K6Li2Ti6Ge2S19 (P3221) by ML-HSE06 => estimated band gap 1.6 eV
K2TaNbTe4 (P-6m2) by ML-HSE06 => estimated band gap 0.9 eV
Cs2HgSnS4 (Pbca) by ML-GW (G0W0@HSE06) => estimated band gap 4.0 eV
Ca3Ta5Cr4In2Si6 (C2/m) by ML-HSE06 => estimated band gap 0.0 eV
MgSnSe (Cmcm) by ML-HSE06 => estimated band gap 0.0 eV
Ca3Ga3N5 (P2/m) by ML-DD-RSH-CAM with spin-orbit coupling => estimated band gap 3.2 eV
Sr4Fe4Pd2O17 (P-3m1) by ML-HSE06 => estimated band gap 0.0 eV
AcHfNbO6 (Pna21) by ML-HSE06 => estimated band gap 5.1 eV
FrInSe (Cmce) by ML-HSE06 => estimated band gap 0.4 eV
V5TaO15 (P4/n) by ML-HSE06 => estimated band gap 2.4 eV
C18Hf16O4S2 (P21/c) by ML-HSE06+D3 => estimated band gap 0.0 eV
LaWO4Br (C2/m) by ML-HSE06 => estimated band gap 3.6 eV
C14H22Cd2N6O12 (P-1) by ML-HSE06 => estimated band gap 5.0 eV
EuIn2As2 (P63/mmc) by ML-HSE06 => estimated band gap 0.1 eV
Sr4Mg7Zn7F36 (P-1) by ML-HSE06 => estimated band gap 7.5 eV
Na3Zn3TeF7 (P-62m) by ML-G0W0 with spin-orbit coupling => estimated band gap 4.0 eV
Sn9H16ClMgBiO8 (P-1) by ML-HSE06 => estimated band gap 2.8 eV
Zn2As24H12N5O10F5 (R3c) by ML-HSE06 => estimated band gap 3.0 eV
Rb3VS4 (Pnma) by ML-HSE06 => estimated band gap 2.7 eV
BaSc2F8 (C2) by ML-HSE06 => estimated band gap 8.7 eV
RbTlCd2In2F12 (I4/m) by ML-HSE06 => estimated band gap 5.3 eV
EuMg2Al6As6 (P212121) by ML-G0W0 with spin-orbit coupling => estimated band gap 1.0 eV
Zr2PNO5F6 (I41md) by ML-HSE06 => estimated band gap 3.8 eV
AgHgSeCl (Pbam) by ML-HSE06 => estimated band gap 2.1 eV